These notes report only estimates from a machine-learned model of what the named methods would give, not calculations or measurements. Some random noise has been added.

ML-predicted HSE06 incremental interstitial binding energy for the Na interstitial trapped by a vacancy whose nearest neighbours include three Zn in diamond-cubic Ge (Fd-3m) (remark: all defects neutral): 2.2 eV.
System: the complex formed when one Pt atom in an interstitial position joins a complex of one vacancy and two Zn on adjoining lattice sites in diamond cubic Si; functional: ML-predicted HSE06; trap binding energy (last interstitial only, all species neutral, positive if trapped): 3.6 eV.
In the ML-predicted HSE06 description of a complex of a Na atom occupying a Ge lattice site and a N interstitial in zinc-blende Si0.5Ge0.5 (an ordered alloy), the association energy (neutral pair from neutral constituents, positive means attraction) is 2.69 eV.
With the ML-predicted HSE06 functional, the pair binding energy for neutral pair from neutral constituents (positive = bound) for v_Si–Se_Si in zinc-blende Si0.5Ge0.5 (F-43m, atomically ordered alloy) works out to 1.88 eV.
In the case of substitutional Li paired with substitutional Be in diamond-cubic germanium, the binding energy of the complex (neutral defects, positive = bound) from ML-predicted HSE06 is 0.9 eV.
With ML-predicted HSE06, the incremental interstitial binding energy for the defect in α-Ge made by adding a single O interstitial to a single Be3V defect (remark: all defects neutral) is 3.30 eV.
Our ML-predicted HSE06 estimate of the binding energy (positive if they attract) (between neutral defects) for Ta on Si's site next to interstitial Fe in zinc-blende SiGe (F-43m, an ordered alloy) is 1.68 eV.
As for the F-vacancy pair (F_{Si}–Va_{Ge}) in zinc-blende SiGe (F-43m, ordered alloy phase), the pair binding energy (neutral defects, positive if bound) with ML-predicted HSE06 comes out at 1.7 eV.
Applied to a complex of niobium at the silicon position and vanadium at the silicon position in zinc-blende SiGe (F-43m, No. 216, ordered alloy phase), ML-predicted HSE06 gives the E_bind (neutral pair from neutral constituents, positive if bound) as 1.0 eV.
In this work, the binding energy (positive if they attract) (between neutral defects) for a Na interstitial defect adjacent to a Sn substitutional (Na_i–Sn_Ge) in diamond-cubic Ge at the ML-predicted HSE06 level is 0.2 eV.
The ML-predicted HSE06 number for the binding energy (positive if they attract) (between neutral defects) of O on Si's site next to interstitial Pt in zinc-blende SiGe (F-43m, an ordered alloy) is 1.8 eV.
System: a calcium substitutional on silicon next to the aluminum interstitial in zinc-blende SiGe (an ordered alloy); functional: ML-predicted HSE06; binding energy of the complex (neutral defects, isolated defects minus complex): about 2.73 eV.
In the ML-predicted HSE06 description of the defect in silicon (Si) made by adding interstitial Sc to the dopant-decorated vacancy Sn3V, the interstitial binding energy (relative to the existing neutral cluster and a distant neutral interstitial, positive if bound) is 1.40 eV.
Entry for a single O interstitial attached to a complex of one vacancy and three Si on adjoining lattice sites in diamond-cubic Ge (Fd-3m): ML-predicted HSE06 attachment energy (one extra neutral interstitial joining a neutral cluster, positive if bound) = 3.4 eV.
Evaluating the attachment energy (one extra neutral interstitial joining a neutral cluster, positive if bound) for the vacancy-dopant cluster Se2V in Ge with an extra Ta atom between lattice sites attached with ML-predicted HSE06 gives about 2.5 eV.
The interstitial binding energy (relative to the existing neutral cluster and a distant neutral interstitial, positive if bound) for an interstitial W atom attached to the vacancy-centred C3V cluster in diamond cubic Si (Fd-3m), according to ML-predicted HSE06, is about 3.6 eV.
